Estimates, from a fitted model

# ML-estimated polycrystalline shear modulus [GPa]; ML-estimated heat of formation [eV/atom]
Al0.94Sn0.06 31.7 -0.04
CoGa3Y 57 -0.56
Mo0.25W0.75C 292 -0.22
YSeH 58 -1.59
Pd0.0198Ta0.3102Fe0.45Al0.22 111 -0.29
CaSn2Al2 27.9 -0.35
SbSr 20.4 -1.07
TcTe2 24.6 -0.24